Machine-learning estimates for possibly hypothetical materials.

ML-DFT (r2SCAN) run on Li3Ti4NbO12 in P2/c finished: hole effective mass m_h* = 4.6 m₀
ML-DFT (r2SCAN) run on YMgF5 in C2/c finished: high-frequency relative permittivity = 2.11
ML-r2SCAN+rVV10 run on KNaPo(100) slab in Pnma finished: ionization potential = 3.13 eV
ML-r2SCAN+rVV10 run on Ca3Mg5Cl16(711) slab in C2/c finished: ionization potential = 7.69 eV